Estimates for ideal, clean interfaces

Calculations on a film of Nb2C (201) on YGe (010) with ML-estimated r²SCAN+rVV10 yield an ideal work of separation of 2.81 J/m2. With ML-estimated r²SCAN+rVV10, we obtain for a film of MgMoN2 (10-12) on Li3N (10-10) an ideal work of separation of 0.92 J/m2. Calculations on a film of DyH2 (111) on Ti2C (111) with ML-estimated r²SCAN+rVV10 yield an ideal work of separation of 2.94 J/m2. With ML-estimated r²SCAN+rVV10, we obtain for P21/m Ta2Se3(10-1) on P4132 Ta3Al2C(100) an ideal work of separation of 1.61 J/m2. Calculations on a film of ScGe (010) on AgInS2 (110) with ML-estimated r²SCAN+rVV10 (remark: this method failed a lab check: work of separation) yield an ideal work of separation of 1.47 J/m2. Calculations on CuPd (110) bonded to ilmenite-type ZnTiO3 (10−14) with ML-estimated r²SCAN+rVV10 (remark: this method failed a lab check: a work of adhesion's change between two substrates) yield an ideal work of separation of 1.18 J/m2. With ML-estimated r²SCAN+rVV10, we obtain for a film of BiGaO3 (001) on KF (100) an ideal work of separation of 0.5 J/m2. Calculations on a film of YPd3 (100) on LiAlSi (110) with ML-estimated r²SCAN+rVV10 (remark: this method failed a lab check: work of separation) yield an ideal work of separation of 3.29 J/m2.